Formula & Symmetry & Case & Method & Remark & Result \\
\hline
rhombohedral NaInSe$_2$(10$\bar{1}$1) covered by D8m W$_5$Si$_3$(110) & - & - & ML-r²SCAN+rVV10 with HSE06 band edges & this method failed a lab check & φ$_{Bn}$ 0.10 eV \\
Si$_{0.8}$Al$_{0.2}$O$_{1.63}$N$_{0.18}$ in contact with Si & - & - & ML-r²SCAN with hybrid band edges & a learned potential made the glass; this method failed a lab check & conduction band step from the semiconductor to the insulator 2.62 eV \\
Sm2CuGe2O8 & Cm & - & ML-r²SCAN+U & without LO-TO splitting & highest optical phonon frequency at Γ 832 cm^-1 \\
MgZrGe2 & Fm-3m & (110) surface & ML-r²SCAN & - & workfunction 3.97 eV \\
rhombohedral KLiYF$_5$ & R3, rhombohedral & - & ML-HSE06 & - & estimated energy gap 9.33 eV \\
rhombohedral W$_4$Co$_7$Si & R$\bar{3}$m, rhombohedral & (0001) facet & ML-PBEsol & - & surface formation energy 3.11 J m-2 \\
RuPt2O6 & C2/m & at 300 K & ML-r²SCAN+U+rVV10 & - & isotope-pure lattice thermal conductivity (LTC) 91 W/(m K) \\
orthorhombic Ir$_2$Zn$_3$ & Immm, orthorhombic & (010) facet & ML-r²SCAN & - & surface formation energy 1.50 J m-2 \\
non-crystalline HfO$_{2}$-BaO (49 mol% BaO, balance HfO$_{2}$) & - & - & ML-r²SCAN & a learned potential made the glass & low-frequency dielectric constant 15.5 \\
amorphous Ta67Sr33 oxide & - & - & ML-r²SCAN+rVV10 & a learned potential made the glass & formation energy per atom (E$_{form}$) -3.18 eV/atom \\
triclinic TiP$_7$O$_{12}$ & P1, triclinic & - & ML-HSE06 & - & clamped-ion dielectric permittivity ε(∞) 3.02 \\
NaK2Zn6Ga3Te12 & I-42m & - & ML-HSE06 & - & estimated energy gap 1.75 eV \\
Si$_{0.9}$Nb$_{0.1}$O$_{2.05}$ in contact with 4H-SiC & - & - & ML-r²SCAN with hybrid band edges & a learned potential made the glass; this method failed a lab check & conduction band step from the semiconductor to the insulator 1.96 eV \\
orthorhombic HgP$_2$ & Pna2$_1$, orthorhombic & - & ML-r²SCAN & - & α$_V$/3 at 300 K 8.9 10⁻⁶/K \\
glassy Ga$_9$Sb$_9$Se$_{82}$ & - & - & an ML model of a learned potential & - & density 4.51 g cm⁻³ \\
monoclinic KCu$_4$PS$_4$ & P2$_1$, monoclinic & Va$_{S}$ & ML-DD-RSH-CAM & further charges may be stable & trap level E$_t$ − E$_v$ (+1/0) 0.92 eV \\